At the ML model of a dielectric-dependent hybrid + spin-orbit coupling level, β-Al1.5In0.5O3/β-Al1.5Ga0.5O3 on β-Al0.5Ga1.5O3(001) (remark: this method failed a lab check) shows a ΔE_c (β-Al1.5Ga0.5O3 relative to β-Al1.5In0.5O3) of 0.51 eV. According to ML-DFT-r2SCAN, the (122) surface of Mn4GaFe7Sb6Pd3 (P-1) has a surface energy of 0.94 J/m².